ML estimates for known or invented materials (not first-principles results).

When a film of a-N0.8Si0.2O2.4 on Ga2AsSb is calculated with ML-r2SCAN with hybrid band edges (remark: a learned potential made the glass; this method failed a lab check), the conduction-band offset (N0.8Si0.2O2.4 minus Ga2AsSb) is 2.72 eV.

When amorphous iron-silicon-nitrogen-hydrogen (13 at.% Fe, 71 at.% Si, 4 at.% N and 12 at.% H, density 2.350 g/cm³) is calculated with ML-DFT (r2SCAN) (remark: a learned potential made the glass), the static dielectric constant ε0 is 17.4.

When a film of a-Gd0.8Hf0.2O1.6 on GaN is calculated with ML-r2SCAN with hybrid band edges (remark: a learned potential made the glass; this method failed a lab check), the conduction-band offset (Gd0.8Hf0.2O1.6 minus GaN) is 1.53 eV.

We ran ML-DFT (r2SCAN) on monoclinic HgCd2O3 (C2/m, no. 12) and found that its high-frequency dielectric constant is 5.66.

When the (041) surface plane of orthorhombic La2Ni2Ag (Cmmm, no. 65) is calculated with ML-r2SCAN+rVV10, the vacuum work function is 2.92 eV.

When a cubic ZrN(100)/orthorhombic BaZnF4(110) Schottky contact is calculated with ML-r2SCAN+rVV10 with HSE06 band edges (remark: this method failed a lab check), the n-type barrier height is 0.97 eV.

We ran ML-r2SCAN+rVV10 on amorphous Zn77W12As11 oxide (remark: a learned potential made the glass) and found that its gravimetric density is 5.77 g/cm3.

We ran ML-HSE06 with spin–orbit coupling on AlP0.6875Sb0.3125/AlP0.875Sb0.125 on GaAs(001) (remark: this method failed a lab check) and found that its conduction-band offset (AlP0.875Sb0.125 minus AlP0.6875Sb0.3125) is -0.22 eV.

When the (113) surface plane of tetragonal Hf2Pt2Cu2InAl (P-4m2, no. 115) is calculated with ML-DFT (r2SCAN), the surface energy γ is 1.78 J/m^2.

We ran ML-r2SCAN+rVV10 on tetragonal YSi2(103)/half-Heusler NbFeSb(110) (remark: this method failed a lab check) and found that its work of separation W_sep is 2.52 J/m^2.

We ran ML-DFT (r2SCAN) on orthorhombic HfRhZn (Pnma, no. 62) and found that its unscreened plasma frequency is 3.91 eV.

We ran ML-DFT (r2SCAN) on Y4HfGeN2 (Cmcm) and found that its elastic shear modulus is 65 GPa.